Ta5Ir3B (P63/mcm), (10-10) surface / ML-RPBE / adsorption energy of H by RPBE -0.8 eV